Estimates from a network trained on simulations for known or invented materials

When Au2O10P3 (space group P2_1/m) is calculated with ML-HSE06, the estimated band gap is 0.83 eV.